Formula	Symmetry	Method	Ideal solar cell efficiency η (thickness L = 0.5 μm, direct absorption) [%]
GdPSeS3	P21/m, monoclinic	ML-r2SCAN+rVV10 shifted to the HSE06 gap	5.8
La3TaO6	R-3	ML-r2SCAN shifted to the HSE06 gap	22.0